Machine-learning estimates, not calculations

When Na at an interstitial site directly beside Na at an interstitial site in 4H-SiC is calculated with ML-predicted HSE06 (remark: shallow levels aren't counted), the ε(+2/0) − E_V is 3.01 eV.
We ran ML-HSE06 on a Mn atom occupying a Hf site next to a Cu atom at an interstitial site in baddeleyite-type HfO2 (remark: shallow levels aren't counted) and found that its (+2/+1) level measured from the valence band maximum is 1.19 eV.
We ran ML-predicted HSE06 on a nearest-neighbor pair of a V_O vacancy and Sn at an Al site in α-Al2O3 and found that its binding energy (positive if they attract) (Sn_Al(+1) + v_O(+2) → Sn_Al–v_O(+3)) is -0.83 eV.
When P occupying one Ge site and substitutional Zn on the Ge site on neighbouring sites in diamond-cubic Ge is calculated with ML-predicted HSE06, the binding energy, neutral complex from neutral partners is 1.65 eV.